Neural-network predictions for possibly hypothetical materials

When C$_{16}$H$_{23}$NO$_8$ (1-11) (P1) is calculated with ML-r²SCAN+U+rVV10, the E$_{surf}$ is 0.17 J m-2. We ran ML-r²SCAN on amorphous Si77Ni12Al11 oxide (remark: a learned potential made the glass) and found that its static dielectric constant ε$_0$ is 4.48. When Ho6TiPbCN (Pmm2) is calculated with ML-r²SCAN, the shear elastic modulus is 56 GPa. We ran ML-r²SCAN+rVV10 on Cl$_6$K$_2$RbSb (R3) and found that its hole mass is 15.9 mₑ.